These calculated values have been blurred a little, so none is exact.

The entry for a nearest-neighbor B_{Mg}–Sc_{Mg} pair in MgO (Fm-3m, cubic) records the approximate hybrid DFT (HSE06) Eb for neutral defects (positive means attraction) as 1.00 eV.
For the valence band step from NiO to Pb2ZrTiO6 for Pb2ZrTiO6(110) [perovskite (100)]/NiO(100), the approximate r2SCAN+rVV10 with HSE06 band edges value is 0.0 eV.
With the approximate DFT (r2SCAN) functional, the (1−/3−) charge transition level above the VBM for N on O's site next to Sr on Hf's site in HfZrO4 (Pc, an ordered alloy) works out to about 1.7 eV.
Question: For a Σ3(111) grain boundary in Cu with O for its tight atom, in a 7-fold cell, what is the average segregation energy per defect in approximate HSE06 (Ansatz, on a learned potential's structure, coarse mesh)? Answer: about -0.06 eV.
Modelling interstitial Fe diffusion in ordered Hf0.5Zr0.5O2 (Pc, monoclinic, ordered ferroelectric, triply positive, unpaired electrons: 1) (remark: If the spin changes on the way, to 3 unpaired electrons, the barrier in r2SCAN in the smaller cell could be as low as 2.37 eV; If the spin changes on the way, to 5 unpaired electrons, the barrier in r2SCAN could be as low as 2.23 eV; If the spin changes on the way, to 5 unpaired electrons, the barrier in HSE06 could be as low as 2.06 eV) with approximate hybrid DFT (HSE06), one finds that the ΔEm ([1 0 0] direction) is about 3.49 eV.
Based on approximate hybrid DFT (HSE06), the (3−/7−) charge transition level below the CBM for a nearest-neighbor C_{Si}–O_{N} pair in beta-Si3N4 (remark: some electrons of C_Si–O_N(-3) may be the host's own; C_Si–O_N(-7) can rearrange into a lower defect; the host may rearrange around C_Si–O_N(-7); C_Si–O_N(-7) may not be converged; some electrons of C_Si–O_N(-7) may be the host's own) is estimated at -0.1 eV.
In the approximate hybrid DFT (HSE06) description of S on C's site next to a vacancy of C in 4H-SiC (P63mc), the Eb for EF at the CBM (positive means attraction) is about 2.13 eV.
Within the approximate hybrid DFT (HSE06) approximation, the Eb for neutral defects (positive means attraction) for a nearest-neighbor P_{Ge}–O_{i} pair in zincblende Si0.5Ge0.5 (an ordered alloy) takes the value about 0.49 eV.
For P6/mmm CoSn(10-10) on I-42d AgGaSe2(110) (remark: this method failed a lab check: a barrier's change between two metals on one substrate), the approximate r2SCAN+rVV10 with HSE06 band edges n-SBH is 0.26 eV.
The (1−/2−) charge transition level below the CBM for a nearest-neighbor Mg_{Hf}–V_{O} pair in ferroelectric orthorhombic HfO2, according to approximate hybrid DFT (HSE06), is about 1.3 eV.
